ML estimates for materials that may not exist.

amorphous Mg65Si17Zr14Al4 oxide; ML-r2SCAN+rVV10 (remark: a learned potential made the glass); mass density (ρ) 3.4 g cm⁻³
Ca2CoWO6 in P21/c, no. 14; ML-r2SCAN+U; hole mass 7 mₑ
Au(001) on CaF2(111) (fluorite structure); ML-r2SCAN+rVV10 with HSE06 band edges; barrier height ΦBn 4.6 eV
ScRe2/AlGaSb2(001); ML-r2SCAN with HSE06 band edges (remark: this method failed a lab check); barrier height ΦBn 0.4 eV